Approximate values: calculated results with some random noise added.

For a nearest-neighbor Sr_Hf–Ta_Hf pair in monoclinic HfO2, the approximate HSE binding energy of the complex for Fermi energy at mid-gap (> 0 is attractive) is about 0.77 eV.
For the CBM of Si0.5Ge0.5 relative to Si for the interface between the Si0.5Ge0.5 film and the Si(110) substrate (remark: the alloy is an ordered stand-in), the approximate r²SCAN value is about -0.1 eV.
The value we adopt for the approximate r²SCAN+rVV10 with HSE06 band edges CBM of the film relative to the substrate of V2MoO8(010) (Cmm2) on a Sn2S3(101) (Pnma) substrate is about -1.15 eV.
In approximate r²SCAN+rVV10 with HSE06 band edges, the VBM of the film relative to the substrate associated with Sb2Se3(100) (Pnma) on an As2Te3(001) (C2/m) substrate is about -0.63 eV.
For a nearest-neighbor Mg_Hf–Ti_Hf pair in m-HfO2, the binding energy of the complex for (Mg_Hf–Ti_Hf)⁰ formed from Mg_Hf⁰ + Ti_Hf⁰ (> 0 is attractive) at the approximate PBE0 level of theory is about 0.23 eV.
